Estimated by a model fitted to DFT

crystal  space group  system  method  remark  result
monoclinic HfO2  P21/c  F on O's site next to La on Hf's site  ML-predicted HSE06 hybrid DFT  shallow levels aren't counted  ε(0/2-) − E$_v$ 5.6 eV
alpha-quartz SiO$_2$  P3$_2$21  boron-cadmium pair (B$_{Si}$–Cd$_{Si}$)  ML-HSE06 hybrid DFT  shallow levels aren't counted  ε(0/-) − E$_v$ 1.89 eV
wurtzite GaN  -  lithium-strontium pair (Li$_{Ga}$–Sr$_{Ga}$)  ML-estimated HSE06 hybrid DFT  shallow levels aren't counted  ε(+/0) − E$_v$ 0.27 eV